A fitted model's guesses for known or invented materials (not simulated directly).

Cs<sub>2</sub>Th(NO<sub>3</sub>)<sub>6</sub> (space group R3) by ML-HSE06 => ion-clamped dielectric constant 2.32
LiCaSb (space group Pnma) by ML-r2SCAN and r2SCAN+rVV10 => ion-clamped dielectric constant 9.0
PtTe<sub>2</sub>/CdS(0001) interface by ML-r2SCAN with HSE06 band edges (remark: this method failed a lab check) => electron barrier height 0.34 eV
phosphorene monolayer in contact with Mo(110) by ML-r2SCAN+rVV10 with HSE06 band edges (remark: this method failed a lab check) => electron barrier height 0.61 eV
PtSi on AlP(110) by ML-r²SCAN => interfacial energy γ 0.80 J/m^2
Na4Al3GePt12 (space group Cmcm) by ML-r²SCAN => ΔH<sub>f</sub> -0.61 eV per atom
film of La<sub>2</sub>O<sub>2</sub>S(01-11) on CuGaS<sub>2</sub>(110) by ML-r2SCAN+rVV10 with HSE06 band edges => VBO (La<sub>2</sub>O<sub>2</sub>S relative to CuGaS<sub>2</sub>) -1.23 eV
Si<sub>0.54</sub>La<sub>0.3</sub>Mg<sub>0.16</sub>O<sub>x</sub>N<sub>y</sub> glass (N/(N+O) = 0.13) by an ML model of a learned potential => ρ 3.99 g/cc
CoNbFe3As (space group R3m) by ML-revTPSS => predicted VBM–CBM gap 0.00 eV
VB2 on InAs(110) by ML-r²SCAN => interfacial energy γ 1.75 J/m^2
Ca2AuZn (space group P21/m), (103) surface by ML-RPBE => RPBE E<sub>ad</sub>(CO) -0.60 eV
AlGe3N5 (space group Cmc21) by ML-HSE06 => ion-clamped dielectric constant 4.72